This document contains no calculations or measurements, only machine-learned estimates of what each named method would give. Some random noise has been added.

The ML-predicted r2SCAN functional places the interface segregation energy for one N atom in an interstitial position in the interfacial region of Sc₃Si₅ (AlB2 type with ordered vacancies)/SiGe(110) (remark: an idealized interface) at about -3.08 eV.
When Li at an interstitial site at the buried interface of La (fcc)-covered SiGe(001) (remark: an idealized interface) is treated with ML-predicted r2SCAN, the segregation energy (dopant energy at the best interface site minus that inside the semiconductor) is about -0.6 eV.
For a substitutional Sb atom at the interface of SiGe(110) with an overlayer of TiPt₈ (relaxed from COD 1522696) (remark: an idealized interface), we find the ML-predicted r2SCAN interfacial segregation energy to be -1.0 eV.
In ML-predicted r2SCAN, the dopant segregation energy (best interface site relative to the semiconductor interior, negative if the interface is preferred) associated with the Mo interstitial where ErAs meets Ge(110) (remark: an idealized interface) is -2.4 eV.
Modelling Hf at an interstitial site at the interface that SiGe(110) forms with ScIr₂ (remark: an idealized interface) with ML-predicted r2SCAN, one finds that the segregation energy (dopant energy at the best interface site minus that inside the semiconductor) is -3.2 eV.
For the Ru interstitial at the interface of Sc on Ge(110) (remark: an idealized interface), the interface segregation energy expected from ML-predicted r2SCAN is about -3.0 eV.
For an interstitial Co atom at the interface between Yb₃Ge₅ and Ge(001) (remark: an idealized interface), the dopant segregation energy (best interface site relative to the semiconductor interior, negative if the interface is preferred) expected from ML-predicted r2SCAN is -1.90 eV.
For substitutional N on the Si site at the YZn/Si(110) interface (remark: an idealized interface), ML-predicted r2SCAN gives the interfacial dopant segregation energy as about -3.7 eV.
Going by ML-predicted r2SCAN, the segregation energy (final minus initial energy as the dopant leaves the semiconductor interior for the best interface site) for one P atom in place of a host Si atom placed at the a-Sn₀.₆Zn₀.₄O₁.₆-on-Si(001) interface (remark: an idealized interface; a learned potential made the glass) should be -1.2 eV.
Evaluating the minimum segregation energy (interface minus semiconductor interior, at the most favourable site) for the Sn-on-Si substitution where Zr₃Cu₄Si₂ meets Si(110) (remark: an idealized interface) with ML-predicted r2SCAN gives -0.7 eV.
With ML-predicted r2SCAN, the solute segregation energy (energy with the dopant at its preferred interface site less that with it in the semiconductor) for the B_i defect at the a-ScTaO₄/SiGe(001) interface (remark: an idealized interface; a learned potential made the glass) is -2.5 eV.
Our ML-predicted r2SCAN estimate of the segregation energy per dopant atom for substitutional Ge on the Si site at the Si(001) face beneath a layer of a-Ga₀.₇La₀.₃O₁.₅ (remark: an idealized interface; a learned potential made the glass) is 0.63 eV.
